Estimates from a network trained on simulations

ML-r2SCAN+rVV10 run on Cs2TeS4 (C2/m), S and Cs on each other's sites, charge: 0 finished: energy required to interchange two atoms on nearby lattice sites = 2.8 eV
ML-DFT-r2SCAN run on Cu4TiS4 (I-42m), copper–titanium anti-site defect pair, charge: 0 finished: energy required to interchange two atoms on nearby lattice sites = 2.1 eV
ML-DFT-r2SCAN run on Cs2Au3 (R-3m), Cs and Au on each other's sites, charge: 0 finished: energy required to interchange two atoms on nearby lattice sites = 2.1 eV
ML-r2SCAN+U run on BaFe(PO4)(OH) (P212121), phosphorus–iron anti-site defect pair, charge: 0 finished: energy required to interchange two atoms on nearby lattice sites = 3.8 eV
ML-DFT-r2SCAN run on La2Au3B4Sn (P-4m2), boron–tin anti-site defect pair, charge: 0 finished: energy required to interchange two atoms on nearby lattice sites = 1.6 eV
ML-DFT-r2SCAN run on LaYHf2Ta2O12 (P-1), hafnium–tantalum anti-site defect pair, charge: 0 finished: energy required to interchange two atoms on nearby lattice sites = 0.5 eV
ML-r2SCAN+U run on Lu2Te2Pb2O11 (P2/c), tellurium–lutetium anti-site defect pair, charge: 0 finished: energy required to interchange two atoms on nearby lattice sites = 1.9 eV
ML-DFT-r2SCAN run on Ni4Ir4Pd3Rh (P-62m), Ir and Rh on each other's sites, charge: 0 finished: energy required to interchange two atoms on nearby lattice sites = -0.3 eV
ML-r2SCAN+rVV10 run on ScGaSb2 (P31m), scandium–antimony anti-site defect pair, charge: 0 finished: energy required to interchange two atoms on nearby lattice sites = 2.9 eV
ML-DFT-r2SCAN run on BaAg2As2 (I4/mmm), arsenic–silver anti-site defect pair, charge: 0 finished: energy required to interchange two atoms on nearby lattice sites = 1.3 eV
ML-DFT-r2SCAN run on YPtAuCd (F-43m), Au and Y on each other's sites, charge: 0 finished: energy required to interchange two atoms on nearby lattice sites = 1.7 eV
ML-DFT-r2SCAN run on MgRh2Ga (Fm-3m), gallium–rhodium anti-site defect pair, charge: 0 finished: energy required to interchange two atoms on nearby lattice sites = 2.6 eV